Within ML-DFT (r2SCAN), Al9 Ca14 Y7 (space group P-4m2) is found to have a stiffness coefficient c13 of 22 GPa.